ML-r2SCAN meta-GGA predicts that Ti3Pd on amorphous hafnium silicate, interfacial oxygen 7 nm⁻² (remark: a learned potential made the glass; this method failed a lab check) has an effective work function of 4.07 eV. ML-r2SCAN+rVV10 gives molybdenum diselenide monolayer on a zirconium silicon sulfide electrode a unrelaxed work of separation of 0.30 J/m². ML-r2SCAN with HSE06 band edges predicts that interstitial Co in Co2O3 (C2/m) (remark: further charges may be stable) has a transition level above valence band (+1/0) of 2.28 eV. ML-r2SCAN+rVV10 predicts that F6Li2Pd (C2) has a hole mass of 8.4 m_e. ML-r2SCAN meta-GGA predicts that Au5Sn5Ti8Zn2 (Pm-3n) has a plasma frequency of 1.71 eV. ML-r2SCAN+rVV10 gives a bismuth sulfide (100) [Pnma]/aluminum nitride (0001)A [P63mc] junction (remark: this method failed a lab check) a work of separation of 1.65 J/m². ML-DFT (PBEsol) predicts that the (100) surface plane of Au2Mo (Cmmm) has a surface energy of 1.39 J/m2. an ML model of a dielectric-dependent hybrid + spin-orbit coupling gives the β-(In0.125Ga0.875)2O3–β-Al0.5In0.5GaO3 heterointerface, (010) orientation, at the in-plane lattice constant of β-Al1.25Ga0.75O3 (remark: this method failed a lab check) a hole barrier from the first layer into the second of -0.26 eV.